# Estimates from a network trained on simulations for real and hypothetical materials (not simulated directly)

| crystal | space group | case | method | remark | result |
|---|---|---|---|---|---|
| TaV2/Ge(111) | - | - | ML-DFT-r2SCAN | - | interface energy 0.25 J/m² |
| Pm2SiO4Se | Pbcm | neutral Pm vacancy, Pm-rich | ML-DFT-r2SCAN | - | formation energy 9.40 eV |
| GaGeTe(0001) [R-3m]/NiO(100) [Fm-3m] interface | - | - | ML-r2SCAN+rVV10 with HSE06 band edges | - | valence offset (film less substrate) 1.11 eV |
| Zr2MoPd | P4/mmm | (001) facet | ML-DFT-r2SCAN | - | adsorption energy of S by r2SCAN -3.72 eV |
| Ca2PbNO3F7 | P1 | - | ML-DFT-HSE06 | - | estimated band gap 4.78 eV |
| ScPt3/InAlP2(110) | - | - | ML-DFT-r2SCAN | - | interface energy 0.33 J/m² |
| CaZnSnO4 | P4122 | - | ML-DFT-r2SCAN | - | formation energy -2.18 eV/atom |
| DyAuAl | Pnma | - | ML-DFT-r2SCAN | - | formation energy -0.90 eV/atom |
| amorphous SiO2–Pt3Ti interface | - | - | ML-DFT-r2SCAN | a learned potential made the glass; this method failed a lab check | effective work function 4.68 eV |
| LiI(110) [Fm-3m] covered by Cs2PtC2(11-20) [P-3m1], fit 3 | - | - | ML-r2SCAN+rVV10 | this method failed a lab check | work of separation 0.36 J/m² |
| Fdd2 PdF4(100) on I4/mmm Pt2Si(112) | - | - | ML-r2SCAN+rVV10 | this method failed a lab check | work of separation 2.82 J/m² |
| CsK2GaCl6 | R3 | - | ML-r2SCAN+rVV10 | - | hole mass 18.8 m_e |
| Zn0.5Cd0.5Se/AlAs0.9375P0.0625 on InP(110) | - | - | ML-HSE06 + SOC | this method failed a lab check | hole barrier from the first layer into the second -0.59 eV |
| Sr2Y6Zr12Cu4N19 | P3m1 | - | ML-DFT-r2SCAN | - | shear modulus 112 GPa |
| CsRhO(CO3) | P-62m | (30-32) surface | ML-r2SCAN+rVV10 | - | ionization potential 3.99 eV |
| CuBSe2 | Pna21 | Br(Se) | ML-DFT-HSE06 | further charges may be stable | transition level above valence band (0/-1) 1.86 eV |